Estimates, from a fitted model

For each compound: ML-estimated thermal conductivity [W/(m K)]; ML-estimated bulk modulus [GPa]; ML-estimated mean atomic volume [Å³]; ML-estimated Debye temperature [K]; ML-estimated formation enthalpy [eV atom⁻¹]
BaCS3 is 1.08, 26.2, 24.3, 210, -1.13
Nd3GeAgSe7 is 0.74, 59, 24.7, 230, -1.49
C0.95N0.05 is 83, 115, 9.03, 960, 0.05
BaLiHoAsP is 1.78, 53, 24.8, 290, -1.34
Cs2Ga3AgTe6 is 0.56, 20.0, 35.8, 150, -0.70
SrFe2As0.71P1.29 is 3.88, 75, 17.42, 350, -0.78
CsAgS is 0.61, 17.4, 31.8, 130, -0.83
LiBrO3 (space group P63, no. 173) is 1.47, 30.2, 13.30, 320, -0.74
YSbSe2O is 1.65, 60, 22.2, 220, -1.73
ErPdSb is 2.68, 100, 22.6, 270, -1.19
FeYb2Se4 is 1.59, 59, 25.0, 200, -1.45
TiCoN is 12.3, 269, 10.05, 680, -1.14
CaGa4Se7 is 0.90, 40.0, 25.0, 230, -1.02
YbZn1.4Y0.6Sb2 is 1.78, 53, 25.8, 210, -0.78
Gd1.98Co0.02O3 is 4.42, 133, 15.59, 370, -3.77
Mg2ScBi2 (space group P-3m1, no. 164) is 3.16, 43.6, 27.2, 220, -0.52
ordered SrSe0.8S0.2 is 5.1, 48.4, 29.6, 270, -2.36
BaMg2As2 is 4.95, 44.8, 26.9, 320, -1.09
NaMgP is 4.54, 42.5, 21.4, 430, -0.77
CrPbS2 is 5.1, 63, 20.5, 210, -0.72
Cs3Fe2Br3F6 is 1.26, 18.1, 23.8, 160, -2.33
Zr0.08B0.92Br3 is 1.36, 7.3, 30.3, 120, -0.72
Na6Te3As5P3 is 0.85, 24.5, 26.7, 200, -0.51
Lu2O2(CN2) is 6.0, 137, 13.30, 290, -2.31
La3Fe5O12 garnet is 4.71, 143, 12.86, 480, -2.55
TiAg8Se6 is 0.274, 52, 21.7, 160, -0.34
Pr2Ge(PO4)2(P2O7) is 1.95, 85, 12.97, 460, -2.90
Nb0.43Mn0.57As is 7.7, 109, 16.94, 350, -0.55
PPd is 17.7, 136, 15.45, 300, -0.49
Bi4FBr3O4 is 0.91, 51, 19.19, 180, -1.37
CoP3O9 (space group R-3, no. 148) is 3.75, 45.9, 12.71, 480, -2.19
BaGeGa2Te6 is 0.64, 26.1, 33.2, 170, -0.67